Estimates, from a fitted model

# ML-estimated elastic stiffness constant C44 [GPa]; ML-estimated mean atomic volume [Å^3]; ML-estimated Debye temperature Θ_D [K]; ML-estimated thermal conductivity κ [W/(m K)]
Cr₃Re₇: 130 14.0 370 13.6
BaN₀.₀₅C₅.₉₅: 22.1 12.1 450 27.0
iridium monoboride (No. 198): 107 10.3 340 30.5
W₀.₅Cu₀.₅: 113 13.9 360 56
H₅P: 1.58 12.4 230 3.94
Cs₂SBr₆: 8.5 34 120 0.56
Nd2Zr1.8Hf0.2O7: 89 13.8 500 1.73
ordered Cs₀.₅K₀.₅Br: 4.49 40 140 1.22
Ti₀.₇₆Ni₁.₂₄: 57 12.8 360 10.3
Ca₀.₉₈Cu₀.₀₂H₂O₂: 11.3 10.8 410 12.7
MoCl₇: 6.9 26 170 1.49
cesium hexabromoselenate(IV): 8.7 34 130 0.498
VAlS₄: 14.7 22 270 2.86
H₂Mn: 42.6 7.6 530 13.4
selenium(VI) fluoride: 2.46 14.8 150 1.47
WPdCo₃Fe₁₃: 101 12.3 400 26.6
Bi₂Li₂O₇: 56 11.9 370 3.49
Pd₀.₁₃Au₀.₈₇: 45.8 16.6 180 196
Pd2C: 62 12.3 270 26.2
WSrNOF₇: 15.8 14.7 220 0.87
Tl₉BSe₉N₄: 8.4 26 120 0.55
NiFeTi: 74 12.8 400 12.5
Li2MgMnO4 (Fd-3m): 88 8.8 690 4.10
Ti₃Al₀.₁₅Ga₀.₈₅: 63 16.6 440 6.7
Nb0.9Mg0.1 (Im-3m): 25.9 18.2 260 20.1
Ti₀.₇Mo₀.₃: 36.0 16.6 310 13.9
Cr₀.₂₅Mn₀.₇₅: 98 12.4 430 7.9
Cs3AsO3: 8.6 26 160 0.66
Cr₂LiK₃O₈: 13.3 15.7 310 1.76
Cr₂Y: 30.7 17.8 300 5.6
LuTiBiO5: 62 13.0 370 1.35
Ti₂.₆₃Ir₁.₃₇ (No. 223): 67 15.6 330 13.4